crystal, theory, remark, predicted energy gap including band tails [eV]
non-crystalline Si0.61Al0.33La0.06Ox, ML-HSE06 hybrid DFT, a learned potential made the glass, 5.69